# A fitted model's guesses for real and hypothetical materials

[ML-RPBE] monoclinic Hf2Fe5B4 (001) (No. 10): adsorption energy of H by RPBE = -0.75 eV
[ML-r2SCAN+U] tetragonal Ta2TiO6 (100) (No. 136), from the bulk band edges: ionization potential = 4.72 eV
[an ML model of the study of a defect (r2SCAN+rVV10, against HSE06's band edges)] vacancy-ordered double perovskite Cs2HfI6, substitutional Se impurity at the I site (remark: further charges may be stable): defect's formation energy in mid-gap, under the growth that favours it = 0.95 eV
[ML-r2SCAN+rVV10] rhombohedral ordered Te0.75S2.25Pt (No. 166): energy of formation = -0.25 eV per atom